- Ba2In2O5 [Ima2], Mg on In's site: ML-r2SCAN with HSE06 band edges (remark: further charges may be stable) acceptor level (0/1-) above E_v 0.49 eV
- Ca3Fe2N4 [Imm2], N on Fe's site: ML-HSE (remark: further charges may be stable) acceptor level (0/1-) above E_v 1.59 eV